Estimates, from a fitted model

# ML-estimated forbidden gap [eV]; ML-estimated formation enthalpy [eV/atom]
CoOSeV (P4/nmm, #129) 0.40 -1.23
Pnma CsPbBr0.56Cl2.44 2.81 -1.62
GeLaTe₃ 0.78 -0.97
KO₂Sb 2.88 -1.68
Cs₁.₉₇Rb₀.₀₃CuO₂ 1.65 -1.22
SmTe₂Tl 0.91 -1.18
As₄Ca₄FeO₁₅ 3.18 -2.30
Ge₀.₀₅Si₀.₉₅O₂ (C2/c, #15) 8.04 -3.08
Bi₃.₉₄Sb₀.₀₆SnTe₇ 0.18 -0.22
CaGeO₅Pd 2.00 -1.84
SrLi2GeO4 5.73 -2.54
Ag₂O₁₆Te₃W₃ 3.34 -1.53
CuKSnTe₃ 0.56 -0.48
Fe0.21Nd1.79O3 3.08 -3.50
BiFeLaO4F 2.16 -2.48
AlSe₃ 1.73 -0.67
Al4GeSe7 2.90 -0.95
HgKSe3Y 2.41 -1.38
BiOSTeY 0.43 -1.69
Ca₃GeI₂ 1.66 -1.40
Al₂O₉Se₃ (P6₃/m, #176) 5.20 -1.81
Cu₃KO₂ 2.07 -0.85
Sr₁.₃₇₉₂Hg₀.₃₄₄₈H₂.₄₄₇Cl 3.19 -1.14
AuGeLa₃S₇ 2.41 -1.71
KS₆SbTa₂ 1.10 -1.02
IN₂O 2.29 0.27
RbPr2Ag3O5 2.80 -1.97
Cs₂HgSe₁.₉₄Te₀.₀₆H₄O₂ 2.25 -0.91
Ce₃SiZn₀.₀₂₅Mg₀.₄₇₅S₇ (P6₃, #173) 2.41 -2.01
Y₀.₁₉Al₀.₈₁N 4.52 -1.64
La2MnRuO6 0.62 -2.71
FMn₃O₅P 5.59 -2.48